Approximate values from a learned model:

1. 1L-BiOI in contact with purple plague (111): ML-r2SCAN+rVV10 unrelaxed W_sep 0.34 J/m²
2. Co3In2 [R-3m]: ML-r2SCAN meta-GGA room-temperature resistivity 20.1 micro-ohm cm